# Learned estimates of DFT results for real and hypothetical materials (not calculations)

1. a-Hf0.51Sr0.36Zr0.13O1.64: ML-r2SCAN+rVV10 (remark: a learned potential made the glass) mass density ρ_m 6.97 g/cm^3